Properties predicted by machine learning for materials that may not exist.

Task: estimate the ML-DFT-r2SCAN result for Mg5Rh4In in P4/mmm.
Answer: K_0 98 GPa